Machine-learning estimates, not calculations

When the InBr(010) (Cmcm)/TiS₃(001) (P2₁/m) interface is calculated with surrogate r2SCAN+rVV10, the ideal work of separation (W_sep) is 0.32 J m-2.
We ran surrogate r2SCAN+rVV10 on P63/mmc SrIn2P2(0001) on P21/m HfSe3(10-1) and found that its ideal work of separation (W_sep) is 1.14 J m-2.
When the NaF(110)/Sb(0001) interface is calculated with surrogate r2SCAN+rVV10 (remark: this method failed a lab check: a work of adhesion's change between two substrates), the separation work is 0.2 J m-2.
We ran surrogate r2SCAN+rVV10 on the Mo₃Si(110) (Pm3̄n)/Nb₃B₄(001) (Immm) interface and found that its ideal work of separation (W_sep) is 4.61 J m-2.
When the Na(100) (Im3̄m)/MnPt(001) (P4/mmm) interface is calculated with surrogate r2SCAN+rVV10, the ideal work of separation (W_sep) is 1.72 J m-2.
When the HgIn(011̄2) (R3̄m)/CaAg(010) (Cmcm) interface is calculated with surrogate r2SCAN+rVV10, the ideal work of separation (W_sep) is 1.47 J m-2.
When the TiSi(210) (Pnma)/AgBr(111) (Fm3̄m) interface is calculated with surrogate r2SCAN+rVV10 (remark: this method failed a lab check: work of separation), the ideal work of separation (W_sep) is 1 J m-2.
We ran surrogate r2SCAN+rVV10 on the Bi₂MoO₆(100) (Pca2₁)/LaCuOS(001) (P4/nmm) interface and found that its ideal work of separation (W_sep) is 0.85 J m-2.
When the Al₂SiO₅(001)/Ti(0001) interface is calculated with surrogate r2SCAN+rVV10 (remark: this method failed a lab check: a work of adhesion's change between two substrates), the separation work is 2.17 J m-2.
We ran surrogate r2SCAN+rVV10 on the HfSiO₄(100)/Pt(111) interface (remark: this method failed a lab check: a work of adhesion's change between two substrates) and found that its separation work is 1.03 J m-2.
We ran surrogate r2SCAN+rVV10 on P-1 HfZrO4(101) [baddeleyite (-101)] on Pnma Ca2SiO4(100) and found that its ideal work of separation (W_sep) is 2.15 J m-2.
We ran surrogate r2SCAN+rVV10 on the IrSi(011) (Pnma)/NiB(010) (Cmcm) interface and found that its ideal work of separation (W_sep) is 2.78 J m-2.
We ran surrogate r2SCAN+rVV10 on Co(0001) on N-ended Ti3AlN(001) (antiperovskite structure) (remark: this method has passed no lab check, and failed one on pairs that react) and found that its separation work is 3.48 J m-2.
We ran surrogate r2SCAN+rVV10 on Fm-3m AgCl(110) on P4mm PbTiO3(100) and found that its ideal work of separation (W_sep) is 0.9 J m-2.
When the Au(110) (Fm3̄m)/CoO(100) (Fm3̄m) interface is calculated with surrogate r2SCAN+rVV10 (remark: this method failed a lab check: work of separation), the ideal work of separation (W_sep) is 1.28 J m-2.
We ran surrogate r2SCAN+rVV10 on the W(100) (Im3̄m)/ZnSb₂O₆(100) (P4₂/mnm) interface (remark: this method failed a lab check: work of separation) and found that its ideal work of separation (W_sep) is 4.08 J m-2.
When the MnTiO₃(011̄2) (R3̄)/AlGaN₂(100) (Pmc2₁) [wurtzite (11-20)] interface is calculated with surrogate r2SCAN+rVV10, the ideal work of separation (W_sep) is 3.21 J m-2.
When P63/mmc NbSe2(0001) on Fm-3m YSb(100) is calculated with surrogate r2SCAN+rVV10, the ideal work of separation (W_sep) is 0.72 J m-2.
When P4/nmm LaOCl(001) on Cmcm InPO4(001) is calculated with surrogate r2SCAN+rVV10, the ideal work of separation (W_sep) is 0.51 J m-2.
When the NbN(100) (Fm3̄m)/Cu₆Sn₅(110) (C2/c) interface is calculated with surrogate r2SCAN+rVV10, the ideal work of separation (W_sep) is 1.42 J m-2.
We ran surrogate r2SCAN+rVV10 on the SnO(001) (P4/nmm)/InPO₄(011) (Cmcm) interface and found that its ideal work of separation (W_sep) is 0.62 J m-2.
When the ZrSi(001) (Cmcm)/Bi₂Ir₂O₇(110) (Fd3̄m) interface is calculated with surrogate r2SCAN+rVV10, the ideal work of separation (W_sep) is 3.79 J m-2.
We ran surrogate r2SCAN+rVV10 on the Ti₂AlC(0001) (P6₃/mmc)/BaCu₂S₂(100) (Pnma) interface (remark: this method failed a lab check: work of separation) and found that its ideal work of separation (W_sep) is 3.65 J m-2.
When the TiSe(101̄0) (P6₃/mmc)/InSb(100) (F4̄3m) interface is calculated with surrogate r2SCAN+rVV10 (remark: this method failed a lab check: work of separation), the ideal work of separation (W_sep) is 1.24 J m-2.